Crystal & Theory & Remark & Work of separation W$_{sep}$ [J/m²] \\
\hline
Ru(10$\bar{1}$1) (P6$_{3}$/mmc)/LaPb$_{3}$(110) (Pm$\bar{3}$m) interface & ML-r²SCAN+rVV10 & this method failed a lab check & 2.86 \\
V$_{3}$S(100) (I$\bar{4}$2m)/MnTiO$_{3}$(10$\bar{1}$4) (R$\bar{3}$) interface & ML-r²SCAN+rVV10 & this method failed a lab check & 2.25 \\
YGe$_{3}$(010) (Cmcm)/RuSe$_{2}$(100) (Pa$\bar{3}$) interface & ML-r²SCAN+rVV10 & this method failed a lab check & 2.17 \\
Mo$_{2}$N(101) (I4$_{1}$/amd)/AlP(110) (F$\bar{4}$3m) interface & ML-r²SCAN+rVV10 & this method failed a lab check & 3.16 \\
RbHoSe$_{2}$(10$\bar{1}$1) (R$\bar{3}$m)/W$_{2}$C(010) (Pbcn) interface & ML-r²SCAN+rVV10 & this method failed a lab check & 1.36 \\
Pm-3m Sc3InN(111) on I213 Hg3S2Cl2(100) & ML-r²SCAN+rVV10 & this method failed a lab check & 3.07 \\
R-3m KLaO2(0001) on F-43m ZnSe(110) & ML-r²SCAN+rVV10 & this method failed a lab check & 0.19 \\
Ti$_{2}$AlC(0001) (P6$_{3}$/mmc)/SrSnO$_{3}$(010) (Pnma) interface & ML-r²SCAN+rVV10 & this method failed a lab check & 4.69 \\